A fitted model's guesses for real and hypothetical materials (not first-principles results):

* triclinic CdMnP2O7 (P-1, no. 2): ML-r²SCAN+U shifted to the HSE06 gap Abbe no. 63